Approximate values from a learned model for known or invented materials:

formula & space group & functional & result \\
\hline
FrNbOBr$_4$ & I4/mmm, no. 139 & ML-r2SCAN meta-GGA & electronic permittivity 4.0 \\
MgAl$_2$SnN$_4$ & I$\bar{4}$, no. 82 & ML-r2SCAN meta-GGA & electronic permittivity 4.9 \\
PdPt$_3$Se$_4$ & P4$_2$/m, no. 84 & ML-r2SCAN meta-GGA & electronic permittivity 18 \\
Sr2Li2NiO2Se2 & I4/mmm & ML-r2SCAN and PBEsol+U & electronic permittivity 5.9 \\
NaLiMoO$_4$ & Cc, no. 9 & ML-HSE06 hybrid DFT & electronic permittivity 2.6 \\
Ba$_{16}$ScGa$_7$Nb$_8$O$_{48}$ & Fm$\bar{3}$m, no. 225 & ML-HSE06 hybrid DFT & electronic permittivity 4.4 \\
Ca$_2$SO$_5$ & C222$_1$, no. 20 & ML-HSE06 hybrid DFT & electronic permittivity 2.7 \\
Cs$_2$Ge$_3$Te$_4$ & P$\bar{3}$, no. 147 & ML-r2SCAN meta-GGA & electronic permittivity by r2SCAN 7.1 \\
Cs$_2$AgYCl$_6$ & Fm$\bar{3}$m, no. 225 & ML-r2SCAN and r2SCAN+rVV10 & electronic permittivity 3.1 \\
Sm$_3$Bi$_3$Pb$_2$O$_{16}$ & Pmmm, no. 47 & ML-r2SCAN meta-GGA & electronic permittivity by r2SCAN 5.5 \\
Ag$_6$TaVS$_8$ & P$\bar{4}$m2, no. 115 & ML-r2SCAN and r2SCAN+rVV10 & electronic permittivity 4.9 \\
Nd3Zr2Bi3Pb6O22 & P1 & ML-r2SCAN meta-GGA & electronic permittivity 5.8 \\